Machine-learning estimates, not calculations

formula & theory & remark & ideal work of separation (W_sep) [J m-2] \\
\hline
α-Ti2Se(010)/rhombohedral indium monoselenide (0001) & surrogate r2SCAN+rVV10 & this method failed a lab check: work of separation & 1.64 \\
perovskite lanthanum rhodate (001)/rhombohedral bismuth ferrite (11-20) & surrogate r2SCAN+rVV10 & - & 3.08 \\